Machine-learning estimates for materials that may not exist:

* orthorhombic Cu2SnGeSe4 (space group Pmn21), antisite Ge on the Cu sublattice: ML-HSE06 (remark: further charges may be stable) transition level ε(+/0) measured from the VBM 1.04 eV
* cubic IrGa (110) (space group P213): ML-r2SCAN work function 4.95 eV